ML estimates for possibly hypothetical materials (not simulated directly).

SnCdSb2 (No. 122) was studied in ML-r2SCAN+rVV10, where its direction-averaged coefficient of linear thermal expansion (CLTE) at room temperature equals 5.6 ppm/°C.
Within ML-HSE, the point defect N_Sb in Ga4Sb3As (No. 121) (remark: further charges may be stable) is found to have an acceptor ionization energy (0/1-) of 0.89 eV.
the Pt2AlSc4(01-12) surface (No. 166) was studied in ML-r²SCAN, where its work function equals 3.16 eV.
a zirconium disilicide (010) (Cmcm) contact on silver chloride (100) (Fm-3m) was studied in ML-r2SCAN+rVV10 with HSE06 band edges (remark: this method failed a lab check), where its barrier height ΦBn equals 0.28 eV.
Mg3Rb2F8 (No. 14) was studied in ML-r2SCAN+U, where its predicted Eg equals 7.18 eV.
Within ML-HSE, the (001) surface of Y2Te4O11 (C2/c) (from the bulk band edges) is found to have an ionization potential (IP) of 6.18 eV.
Within ML-r2SCAN+rVV10 with HSE06 band edges, ML phosphorene in contact with 1T-TaS2 (remark: this method failed a lab check) is found to have a barrier height ΦBn of 1.18 eV.
Within ML-r2SCAN+rVV10 with HSE06 band edges, copper indium sulfide (110) (I-42d) with a sodium bromide (100) (Fm-3m) overlayer, lattice match 3 is found to have a VBO (NaBr − CuInS2) of -2.13 eV.
HfAgRbS3 (No. 1) was studied in ML-r2SCAN+rVV10, where its mh* equals 0.87 m_0.
Within an ML model of the study of adsorption in HSE06+D4 (starting from r2SCAN's structures), the Pd8Fe3(113) surface (No. 12) is found to have an OH adsorption energy (HSE06+D4) of -0.29 eV.
Ti3Co2In3 (P-62m) was studied in ML-r²SCAN, where its plasma frequency equals 2.55 eV.
Te on La's site in La2TeO6 (P212121) (in the growth that favours it most) was studied in ML-r2SCAN with HSE06 band edges (remark: further charges may be stable), where its defect formation energy at mid-gap equals 0.78 eV.